crystal	functional	remark	E_form [eV atom⁻¹]
amorphous Ge3Te82Se15	ML-r2SCAN+rVV10	a learned potential made the glass	0.1
silicon magnesium oxynitride glass (Mg/(Si+Mg) = 0.33, N/(N+O) = 0.3)	ML-r2SCAN+rVV10	a learned potential made the glass	-2.4
Fe0.62Zr0.16B0.22 glass	ML-DFT (r2SCAN)	a learned potential made the glass	0.0
Ta0.51Hf0.39Sc0.1O2.205 glass	ML-r2SCAN+rVV10	a learned potential made the glass	-3.4
Co0.73Ta0.16Zr0.11 glass	ML-DFT (r2SCAN)	a learned potential made the glass	0.0
Mg0.02Te0.08Se0.9 glass	ML-r2SCAN+rVV10	a learned potential made the glass	0.1
Nb0.68Ga0.27Ba0.05O2.155 glass	ML-r2SCAN+rVV10	a learned potential made the glass	-2.7
Si–B–C–N glass (71 at.% Si, 9 at.% B, 11 at.% C and 9 at.% N, ρ = 2.429 g/cm³)	ML-r2SCAN+rVV10	a learned potential made the glass	0.1
Si0.34P0.66 glass (ρ = 2.507 g/cm³)	ML-r2SCAN+rVV10	a learned potential made the glass	0.1
Pt0.4Zr0.36Ti0.1N0.14 glass	ML-DFT (r2SCAN)	a learned potential made the glass	-1.1
amorphous Zn73Ge21In6 oxide	ML-r2SCAN+rVV10	a learned potential made the glass	-1.6
aluminum gallium oxynitride glass (Ga/(Al+Ga) = 0.24, N/(N+O) = 0.49)	ML-r2SCAN+rVV10	a learned potential made the glass	-2.0
amorphous Sn62Zn30Si8 oxide	ML-r2SCAN+rVV10	a learned potential made the glass	-1.8
amorphous Zn47Al33Sb20 oxide	ML-r2SCAN+rVV10	a learned potential made the glass	-2.2
Fe0.72Co0.03B0.25 glass	ML-DFT (r2SCAN)	a learned potential made the glass	0.0
amorphous Sc80Zn12Si8 oxynitride with 50% N	ML-r2SCAN+rVV10	a learned potential made the glass	-2.5